| Compound | Space group | System | Functional | Remark | Result |
|---|---|---|---|---|---|
| non-crystalline SiO2-Y2O3-SrO-MgO (19.8 mol% Y2O3, 10.8 mol% SrO and 8.4 mol% MgO, balance SiO2) | - | - | ML-DFT-r2SCAN | a learned potential made the glass | predicted gap with tail states 4.58 eV |
| monoclinic As5Ge3Hf5Ho | C2/m, #12 | - | ML-DFT-r2SCAN | - | energy of formation -0.97 eV/atom |
| Ga (010)/HfO2 (210) (polar orthorhombic hafnia structure) interface | - | - | ML-r²SCAN+rVV10 | this method failed a lab check | work of separation 1.00 J/m² |
| hexagonal CGeMg | P-6m2, #187 | (0001) face | ML-DFT-r2SCAN | - | surface energy 0.53 J/m2 |
| orthorhombic Cl6Cs2RbU | Pmmn, #59 | (110) face, from the bulk band edges | ML-r²SCAN+U+rVV10 | - | ionization energy 3.86 eV |
| Ni2Si on diamond (110) | - | - | ML-r²SCAN with HSE06 band edges | this method failed a lab check | electron barrier 4.38 eV |
| Au(111) on TiAl-ended Ti3AlN(001) (antiperovskite structure) | - | - | ML-r²SCAN+rVV10 | this method failed a lab check | work of separation 3.37 J/m² |
| single-layer BiOBr in contact with graphite | - | - | ML-r²SCAN+rVV10 with HSE06 band edges | this method failed a lab check | electron barrier -0.17 eV |
| TiPt3 on β-Ga2O3 (-201) | - | - | ML-r²SCAN with HSE06 band edges | this method failed a lab check | electron barrier 0.25 eV |
| Pt (111)/CuAlO2 (01−12) (delafossite structure) interface | - | - | ML-r²SCAN+rVV10 with HSE06 band edges | - | electron barrier 2.21 eV |
| monoclinic BiO4Y | P21/c, #14 | - | ML-r²SCAN, quasi-harmonic to first order | - | mean linear thermal expansion at 300 K by r2SCAN 6.1 10⁻⁶/K |
| tetragonal CrNSr | P42/mmc, #131 | - | ML-DFT-r2SCAN | - | bulk modulus 79 GPa |
| single-layer BiOI in contact with CoSi2 (110) | - | - | ML-r²SCAN+rVV10 | - | unrelaxed work of separation 0.32 J/m² |
| orthorhombic CoGePd4Si3 | Amm2, #38 | - | ML-DFT-r2SCAN | - | bulk modulus 170 GPa |
| Nb(110) on N-ended TaN(10−12) (tungsten carbide structure) | - | - | ML-r²SCAN+rVV10 | this method failed a lab check | work of separation 4.01 J/m² |
| hexagonal Cu2SnTh | P63/mmc, #194 | (0001) face | ML-DFT-r2SCAN | - | work function 3.79 eV |